Approximate values: calculated results with some random noise added.

The table lists the approximate HSE06 binding energy (positive if they attract) (B_Si(0) + P_Si(+1) → B_Si–P_Si(+1)) for B on Si's site next to P on Si's site in β-Si3N4 (P63/m) as about 0.31 eV.
In this work, the metastable transition level above valence band (+6/+5) for a H–C defect pair (H_i–C_O) in o-HfO2 (Pca2_1) (remark: C_O–H_i(+5) may not be converged) at the approximate r2SCAN level is 0.92 eV.
The approximate HSE06 functional places the segregation energy (from the interior of InP) for tin sitting on aluminum or indium sites where the In0.5Al0.5As layer meets the underlying InP(001) (2D concentration of 1.43×10¹⁴ atoms per cm²) at -0.16 eV.
For a Σ5(210) GB in Cu with S substituted at the compressed site (2× supercell), the segregation energy per defect at the approximate r²SCAN (VASP, on a learned potential's structure, cutoff ev: 450, mesh ang: 32) level of theory is about -1.26 eV.
Approximate r2SCAN puts the metastable transition level above valence band (+3/+2) for a H–N defect pair (H_i–N_O) in hexagonal La2O3 (P-3m1) (remark: the host may rearrange around N_O–H_i(+2)) at 0.7 eV.
Note that the approximate HSE06 + SOC hole barrier from the first layer into the second for MgS0.375Se0.625/Zn0.0625Cd0.9375S0.9375Se0.0625, coherently strained to (001)-oriented InP is about -0.29 eV.
The approximate r2SCAN data give the free energy of segregation to grain boundaries for Al-doped Ru at 600 K as about -0.5 eV.
Question: For SnSe on In2Se3-oct (remark: unreliable, as it has next to no gap), what is the electron barrier from the lower sheet into the upper in approximate r²SCAN+rVV10 with HSE06 band edges? Answer: 1.5 eV.
For the shift of the electron barrier for S_Si in the amorphous layer of the a-Ti0.50(Si,Ge)0.50/Si0.5Ge0.5 contact (wide sample 6, site 1, neighbors: 3 Ge + 1 Si), the approximate r²SCAN (VASP, unrelaxed) value is -0.3 eV.
Property: segregation energy (from the interior of Ge); system: tin replacing germanium or silicon at the interface between the Ge layer and the Si0.25Ge0.75(001) substrate (2D concentration of 0.79×10¹⁴ atoms per cm²) (remark: the alloy is an ordered stand-in); approximate r2SCAN value: 0.05 eV.
This section concerns a Si–Si defect pair (SiHf–SiHf) in monoclinic HfO2 (P2_1/c) (remark: some electrons of Si_Hf–Si_Hf(-4) may be the host's own; Si_Hf–Si_Hf(-4) may not be converged), whose transition level above valence band (-2/-4) in approximate HSE06 is 5.83 eV.
Going by approximate HSE06, the migration barrier (along [0 0 1]) for Ag interstitial migration in GeO2 (P4_2/mnm, rutile, charge state +1) should be about 0.25 eV.
Approximate r2SCAN | a vacancy–Hf defect pair (VN–HfAl) in wurtzite AlN (P6_3mc) | transition level above valence band (-1/-2) | 4.0 eV
This section concerns V_O-mediated S_O diffusion in GeO2 (P4_2/mnm, rutile, charge state 0), whose top of the highest hop in which the guest moves in approximate HSE06 is about 1.68 eV.
We consider V_Ta-mediated Ni_Ta diffusion in tantalum nitride TaN (P-6m2, WC-type), for which the approximate r2SCAN top of the highest hop in which the guest moves is 1.4 eV.
Within the approximate r²SCAN+rVV10 approximation, the work of separation for Ag(001)/Mo-terminated SrMoO3(001) takes the value 1.31 J/m².
The approximate r²SCAN+rVV10 result for the work of separation of Ru(0001)/Y2SiO5(−111) (remark: this method failed a lab check: a work of adhesion's change between two substrates) is 1.1 J/m².
Entry for WN on 4H-SiC(0001) (remark: this method failed its lab check): approximate r²SCAN with HSE06 band edges hole barrier = 1.82 eV.
